At the ML-DFT (r2SCAN) level, NaB3As (P-3m1) shows a maximum phonon gap width Δω_max of 143 cm⁻¹.
According to ML-DFT (r2SCAN), rubidium hexafluorogermanate (Fm-3m, #225) has a maximum phonon gap width Δω_max of 133 cm⁻¹.
At the ML-DFT (r2SCAN) level, AlHF2 (Cc) shows a maximum phonon gap width Δω_max of 840 cm⁻¹.
At the ML-r²SCAN+rVV10 level, InPSe3S (C2/m) shows a maximum phonon gap width Δω_max of 104 cm⁻¹.
At the ML-r²SCAN+U level, Tl2Ni(H2P2O7)2·2H2O (P-1, #2) shows a maximum phonon gap width Δω_max of 1352 cm⁻¹.
At the ML-DFT (r2SCAN) level, La2NI3 (P-1) shows a maximum phonon gap width Δω_max of 115 cm⁻¹.
At the ML-r²SCAN+rVV10 level, CaMg5Bi4 intermetallic (P-3m1, #164) shows a maximum phonon gap width Δω_max of 14 cm⁻¹.
At the ML-DFT (r2SCAN) level, Ba2 Cs1 I1 O6 (Fm-3m, #225) shows a maximum phonon gap width Δω_max of 173 cm⁻¹.
According to ML-DFT (r2SCAN), potassium silicide (I4_1/acd, #142) has a maximum phonon gap width Δω_max of 139 cm⁻¹.
According to ML-r²SCAN+rVV10, manganese aluminate (I-4, #82) has a maximum phonon gap width Δω_max of 65 cm⁻¹.
At the ML-DFT (r2SCAN) level, Ag3 Ni3 O8 Te1 (C2/m, #12) shows a maximum phonon gap width Δω_max of 13 cm⁻¹.
At the ML-DFT (r2SCAN) level, Ru3Sn7 intermetallic (Im-3m, #229) shows a maximum phonon gap width Δω_max of 5 cm⁻¹.
At the ML-r²SCAN+rVV10 level, K2GeTe3 (P-3m1) shows a maximum phonon gap width Δω_max of 24 cm⁻¹.
At the ML-DFT (r2SCAN) level, the lanthanum neptunium oxide La6NpO12 (R-3, #148) shows a maximum phonon gap width Δω_max of 37 cm⁻¹.
At the ML-DFT (r2SCAN) level, Cu2HfPd8O20 (I422) shows a maximum phonon gap width Δω_max of 21 cm⁻¹.
At the ML-DFT (r2SCAN) level, the indium platinum fluoride InPtF7 (P1, #1) shows a maximum phonon gap width Δω_max of 112 cm⁻¹.
At the ML-r²SCAN+rVV10 level, SrIn2Se4 (Cccm) shows a maximum phonon gap width Δω_max of 12 cm⁻¹.
At the ML-DFT (r2SCAN) level, Ni3Ag3Pd intermetallic (I-43m, #217) shows a maximum phonon gap width Δω_max of 7 cm⁻¹.
At the ML-DFT (r2SCAN) level, SrPdTeO6 (Pna21) shows a maximum phonon gap width Δω_max of 67 cm⁻¹.
At the ML-r²SCAN+rVV10 level, the francium sodium rhodium bromide Fr3Na3Rh4Br18 (P2/c, #13) shows a maximum phonon gap width Δω_max of 23 cm⁻¹.
At the ML-DFT (r2SCAN) level, H3 K15 S15 Si1 Sn2 (C2/m, #12) shows a maximum phonon gap width Δω_max of 1721 cm⁻¹.
According to ML-r²SCAN+U, NiAlO(PO4) (P21/c) has a maximum phonon gap width Δω_max of 189 cm⁻¹.
At the ML-DFT (r2SCAN) level, nickel chromite (C2/m, #12) shows a maximum phonon gap width Δω_max of 1 cm⁻¹.
At the ML-DFT (r2SCAN) level, LiNd2PuO6 (P21/c) shows a maximum phonon gap width Δω_max of 14 cm⁻¹.
According to ML-DFT (r2SCAN), AlTi2Pd9 (R-3m) has a maximum phonon gap width Δω_max of 13 cm⁻¹.
According to ML-DFT (r2SCAN), MgAl2Sn2 (P-3m1) has a maximum phonon gap width Δω_max of 22 cm⁻¹.
At the ML-r²SCAN+rVV10 level, La3Au3Bi4 intermetallic (I-43d, #220) shows a maximum phonon gap width Δω_max of 4 cm⁻¹.
At the ML-DFT (r2SCAN) level, ordered ZnGe0.5Si0.5P2 (I-4, #82) shows a maximum phonon gap width Δω_max of 58 cm⁻¹.
At the ML-r²SCAN+rVV10 level, Ag1 S1 Se1 Y1 (R-3m, #166) shows a maximum phonon gap width Δω_max of 14 cm⁻¹.
At the ML-DFT (r2SCAN) level, the barium gold oxide BaAu2O4 (I4_1/amd, #141) shows a maximum phonon gap width Δω_max of 117 cm⁻¹.
According to ML-DFT (r2SCAN), Cl3 Ge3 O4 P1 (P1, #1) has a maximum phonon gap width Δω_max of 286 cm⁻¹.
At the ML-DFT (r2SCAN) level, Ag2 Cl6 Cu1 F6 Fe1 (P2_1, #4) shows a maximum phonon gap width Δω_max of 27 cm⁻¹.